Machine-learning estimates, not calculations

| Compound | Space group | System | Method | Remark | Result |
|---|---|---|---|---|---|
| α-Al2O3 | R-3c | complex of carbon at an oxygen site and lithium at an aluminum site | ML-HSE06 | shallow levels aren't counted | +3/+2 level, VBM-referenced 1.98 eV |
| wurtzite AlN | P63mc | Na_Al-Y_Al complex | ML-estimated HSE06 | shallow levels aren't counted | position of the +2/+1 level above the VBM 0.07 eV |
| 3C-SiC | - | Cl replacing a C atom paired with O at a C site | surrogate HSE06 | shallow levels aren't counted | ε(+2/+1) − E_V 1.75 eV |